Surrogate-model predictions

In(101) on Ti-ended Ti2AlN(0001) (211 MAX structure); surrogate r²SCAN+rVV10 (remark: this method has passed no lab check, and failed one on pairs that react); work of separation: 3.06 J m⁻²
Mo3Al2C(100) on top of hexagonal CdS(11-20); surrogate r²SCAN+rVV10 (remark: this method failed a lab check: work of separation); work of separation: 1.74 J m⁻²
K(110) coating on rutile-structured GeO2(110); surrogate r²SCAN+rVV10 (remark: this method failed a lab check: a work of adhesion's change between two substrates); work of separation: 1.15 J m⁻²
Pm-3m Ca3PN(110) on I4/mcm TlInTe2(110); surrogate r²SCAN+rVV10; work of separation: 0.85 J m⁻²